Machine-learning estimates for known or invented materials (not calculations):

Within ML-DFT-r2SCAN, the Si_Pt + Pt_Si antisite pair in Ta₂Al₂Si₂₁Pt₉ in P3̄m1 (charge: 0) is found to have an energy to exchange two nearby atoms of 1.3 eV.

Within ML-r²SCAN+U, Au and O on each other's sites in Sm3AuO6 in P-1 (charge: 0) is found to have an energy to exchange two nearby atoms of 4.9 eV.

The Cr_Ge + Ge_Cr antisite pair in Cr₂GdGe₂C in P6̄ (charge: 0) was studied in ML-DFT-r2SCAN, where its energy to exchange two nearby atoms equals 3.0 eV.

The Y_Al + Al_Y antisite pair in Ag₆V₄Al₅Y₂ in Cc (charge: 0) was studied in ML-DFT-r2SCAN, where its energy to exchange two nearby atoms equals 1.6 eV.

Within ML-DFT-r2SCAN, the Mn_Zr + Zr_Mn antisite pair in Mn₈ZrHf₃ in R3m (charge: 0) is found to have an energy to exchange two nearby atoms of 0.8 eV.

The Au_Pd + Pd_Au antisite pair in Au₅Pd₁₆Cu₇ in P4bm (charge: 0) was studied in ML-DFT-r2SCAN, where its energy to exchange two nearby atoms equals -0.1 eV.

The Ba_Re + Re_Ba antisite pair in ReNiBa₂O₆ in Fm3̄m (charge: 0) was studied in ML-r²SCAN+U, where its energy to exchange two nearby atoms equals 7.5 eV.

The N_O + O_N antisite pair in C₁₀H₁₂F₂PN₄O₂ in P1̄ (charge: 0) was studied in ML-r²SCAN+rVV10, where its energy to exchange two nearby atoms equals 1.9 eV.

Within ML-DFT-r2SCAN, the Ge_Ni + Ni_Ge antisite pair in NiScGe₃ in I4mm (charge: 0) is found to have an energy to exchange two nearby atoms of 1.5 eV.

Within ML-DFT-r2SCAN, K and Zr on each other's sites in Zr2KN in P63/mmc (charge: 0) is found to have an energy to exchange two nearby atoms of 3.4 eV.

Within ML-r²SCAN+rVV10, the Mn_Ge + Ge_Mn antisite pair in Mn₄GeSe₂ in P3̄m1 (charge: 0) is found to have an energy to exchange two nearby atoms of 2.6 eV.

The Cr_Rh + Rh_Cr antisite pair in Rh₄Cr in R3̄m (charge: 0) was studied in ML-DFT-r2SCAN, where its energy to exchange two nearby atoms equals 0.2 eV.

Ni and Ge on each other's sites in Ni31Ge12 in P321 (charge: 0) was studied in ML-DFT-r2SCAN, where its energy to exchange two nearby atoms equals 1.2 eV.

Within ML-DFT-r2SCAN, the Zr_Cu + Cu_Zr antisite pair in Cu₅Zr₃ in Cmce (charge: 0) is found to have an energy to exchange two nearby atoms of 1.8 eV.

Within ML-r²SCAN+rVV10, Pa and Ca on each other's sites in Ca2PaP3 in C2/m (charge: 0) is found to have an energy to exchange two nearby atoms of 0.8 eV.

Cl and Gd on each other's sites in GdBi3O4Cl4 in P4mm (charge: 0) was studied in ML-r²SCAN+U, where its energy to exchange two nearby atoms equals 7.3 eV.